Estimated by a model fitted to DFT

Compound, Functional, Work of separation (WoS) [J/m2]
Pmc21 AlGaN2(100) [wurtzite (11-20)] on Pnma LaGaO3(001), ML-predicted r²SCAN+rVV10, 2.2
Nb3Se4(10-10)/ScPd3(110) junction, ML-predicted r²SCAN+rVV10, 1.9
HfGeTe4(010)/InGaN2(100) [wurtzite (11-20)] junction, ML-predicted r²SCAN+rVV10, 0.4
P63/mmc Ti2GaN(0001) on Fm-3m Al(111), ML-predicted r²SCAN+rVV10, 4